Estimated by a model fitted to DFT

β-Ga2O3, nearest-neighbour pair of the Ga vacancy and Sr substituting for Ga / estimated HSE06 / neutral binding energy: 2.32 eV
SnO2 [P42/mnm], arsenic migration by the interstitial mechanism, rutile, charge +1 / ML-estimated r2SCAN / activation energy for migration: 0.75 eV